Estimates for ideal, clean interfaces

[surrogate r2SCAN+rVV10] P63/mmc K3Sb(0001) on I41/amd YPO4(100): work of separation = 0.45 J/m²
[surrogate r2SCAN+rVV10] LaCuO3(10-14) (R-3c) grown on MoO2(101) (P4_2/mnm): work of separation = 3.08 J/m²
[surrogate r2SCAN+rVV10] TaIr3(100) (Pm-3m) grown on GaP(110) (F-43m) (remark: this method failed a lab check: work of separation): work of separation = 3.94 J/m²
[surrogate r2SCAN+rVV10] In2O3(100) (Ia-3) grown on Bi12GeO20(100) (I23): work of separation = 1.25 J/m²
[surrogate r2SCAN+rVV10] ε-TaN-type TaN(11−20)/Pb(001) interface (remark: this method has passed no lab check, and failed one on pairs that react): work of separation = 0.77 J/m²
[surrogate r2SCAN+rVV10] R-3m Bi3Se4(0001) on Pm-3m PrB6(111): work of separation = 0.53 J/m²
[surrogate r2SCAN+rVV10] Pm-3m Ti3AlC(100) on P63/mmc Zr(0001): work of separation = 3.86 J/m²
[surrogate r2SCAN+rVV10] KLuS2(10-14) (R-3m) grown on BaSnO3(100) (Pm-3m): work of separation = 2 J/m²
[surrogate r2SCAN+rVV10] C2/m Ni3Sn4(100) on Fm-3m Ir(100): work of separation = 3.86 J/m²
[surrogate r2SCAN+rVV10] P-3m1 Li2CeP2(0001) on P63/mmc MoTe2(0001): work of separation = 0.37 J/m²
[surrogate r2SCAN+rVV10] Nb3Al2C(110) (P4_132) grown on Ni(100) (Fm-3m): work of separation = 4.35 J/m²
[surrogate r2SCAN+rVV10] P63/mmc Zr(10-10) on P6/mmm YCo5(10-10): work of separation = 4.75 J/m²
[surrogate r2SCAN+rVV10] Nb3Si2(110) (P4/mbm) grown on GaF3(01-12) (R-3c) (remark: this method failed a lab check: work of separation): work of separation = 1.91 J/m²
[surrogate r2SCAN+rVV10] Im-3m Fe(110) on Pnma CoB(110): work of separation = 4.58 J/m²
[surrogate r2SCAN+rVV10] Pm-3m YMg(100) on Cmc21 BaZnF4(110) (remark: this method failed a lab check: work of separation): work of separation = 2.35 J/m²
[surrogate r2SCAN+rVV10] Cmcm ScGe2(021) on P-3m1 MgI2(01-11) (remark: this method failed a lab check: work of separation): work of separation = 0.47 J/m²
[surrogate r2SCAN+rVV10] Nb2AlC(0001) (P6_3/mmc) grown on CaF2(110) (Fm-3m) (remark: this method failed a lab check: work of separation): work of separation = 0.88 J/m²
[surrogate r2SCAN+rVV10] P42/mnm TaO2(100) on Pca21 ZrO2(100) (remark: this method failed a lab check: work of separation): work of separation = 1.98 J/m²
[surrogate r2SCAN+rVV10] AlF3(10−10)/Au(001) interface (remark: this method failed a lab check: a work of adhesion's change between two substrates): work of separation = 0.24 J/m²
[surrogate r2SCAN+rVV10] NbAs2(20-1) (C2/m) grown on BiO2(11-1) (C2/c) (remark: this method failed a lab check: work of separation): work of separation = 1.49 J/m²
[surrogate r2SCAN+rVV10] GaAs(110) (F-43m) grown on SrCN2(11-20) (R-3m): work of separation = 0.82 J/m²
[surrogate r2SCAN+rVV10] NbB(111) (Cmcm) grown on W(100) (Im-3m): work of separation = 5.82 J/m²
[surrogate r2SCAN+rVV10] Pm-3m YZn(111) on P3121 GaPO4(0001) (remark: this method failed a lab check: work of separation): work of separation = 3.61 J/m²
[surrogate r2SCAN+rVV10] CuInSe2(101) (I-42d) grown on CdGeAs2(101) (I-42d): work of separation = 0.5 J/m²